Surrogate-model predictions

[surrogate r²SCAN+rVV10] NiS (11-20) on a TiSb2 (110) substrate: work of separation W_sep = 1.83 J m-2
[surrogate r²SCAN+rVV10] Sr2Ge (100) on a GdAlO3 (110) substrate: work of separation W_sep = 1.4 J m-2
[surrogate r²SCAN+rVV10] NaScO2 (0001) on a Cs2PtC2 (11-20) substrate: work of separation W_sep = 0.67 J m-2
[surrogate r²SCAN+rVV10] Im-3m Mo(110) on F-43m NbRuSb(110) (remark: this method failed a lab check: work of separation): work of separation W_sep = 4.55 J m-2
[surrogate r²SCAN+rVV10] Be (10-11) on a BaMgF4 (010) substrate (remark: this method failed a lab check: work of separation): work of separation W_sep = 0.58 J m-2
[surrogate r²SCAN+rVV10] Fm-3m TbAs(100) on P4mm BaTiO3(110) (remark: this method failed a lab check: work of separation): work of separation W_sep = 0.96 J m-2
[surrogate r²SCAN+rVV10] MoGe2 (101) on an Ac (111) substrate: work of separation W_sep = 2.75 J m-2
[surrogate r²SCAN+rVV10] NbSe2 (0001) on a CaSnF6 (01-12) substrate (remark: this method failed a lab check: work of separation): work of separation W_sep = 0.14 J m-2
[surrogate r²SCAN+rVV10] Cu (111) on a HfS3 (001) substrate (remark: this method failed a lab check: work of separation): work of separation W_sep = 1.12 J m-2
[surrogate r²SCAN+rVV10] TiRe (100) on a SrRuO3 (100) substrate: work of separation W_sep = 3.51 J m-2
[surrogate r²SCAN+rVV10] R-3m Sr3V2O8(0001) on R-3m B6O(0001): work of separation W_sep = 1.78 J m-2
[surrogate r²SCAN+rVV10] Mo2GaC (10-10) on a NbPd3 (112) substrate: work of separation W_sep = 2.54 J m-2